Surrogate-model predictions

| Crystal | Space group | System | Theory | Remark | Result |
|---|---|---|---|---|---|
| cubic Y2O3 | Ia-3 | Sn atom occupying an Y site beside Al substituting for Y | ML-estimated HSE06 | shallow levels aren't counted | transition level above valence band (+1/-1) 3.96 eV |
| 4H-SiC | P63mc | complex of As substituting for Si and Se occupying one Si site at nearest-neighbour separation | ML-predicted HSE06 | shallow levels aren't counted | transition level above valence band (+2/+1) 1.63 eV |
| Si2N2O | Cmc21 | Na substituting for Si in the first coordination shell of one C atom in an interstitial position | ML-predicted HSE06 | shallow levels aren't counted | (-3/-4) level measured from the valence band maximum 6.39 eV |
| MgO | Fm-3m | Li-on-Mg substitution next to substitutional Te on the O site | estimated HSE06 | shallow levels aren't counted | transition level above valence band (+1/0) 1.91 eV |
| diamond | - | Sn in place of one C atom paired with interstitial F | ML-HSE06 | shallow levels aren't counted | 0/-1 thermodynamic level (from VBM) 1 eV |
| ZB GaAs | - | nearest-neighbor pair of an As interstitial and substitutional P on the Ga sublattice | estimated HSE06 | shallow levels aren't counted | 0/-1 charge-state transition energy above the VBM 1.11 eV |
| cubic Sc2O3 | - | complex of scandium substituting for oxygen and substitutional selenium on the oxygen sublattice | ML-HSE06 | shallow levels aren't counted | (0/-1) level measured from the valence band maximum 4.47 eV |
| silicon | - | N on Si's site next to interstitial Mn | ML-estimated HSE06 | shallow levels aren't counted | +1/0 ionization level above the VBM 0.54 eV |
| rutile (TiO2) | - | substitutional Ga on the Ti site adjacent to interstitial Cl | ML-estimated HSE06 | shallow levels aren't counted | E(-1/-2) − E_VBM 2.92 eV |
| cubic CeO2 | - | F on O's site next to interstitial F | estimated HSE06 | shallow levels aren't counted | E(+1/0) − E_VBM 0.67 eV |
| zinc-blende AlAs | F-43m | complex of substitutional Sb on the Al sublattice and Zr substituting for Al | estimated HSE06 | shallow levels aren't counted | +3/+2 ionization level above the VBM 0.69 eV |
| monoclinic HfO2 | - | complex of an extra Mn atom between lattice sites and Ta at a site normally held by Hf at nearest-neighbour separation | estimated HSE06 | shallow levels aren't counted | +5/+4 ionization level above the VBM 1.19 eV |